Estimates for ideal, clean interfaces

Fm-3m Rh2P(100) on Im-3m Fe(110) / ML-estimated r2SCAN+rVV10 / work of separation W_sep: 4.91 J/m2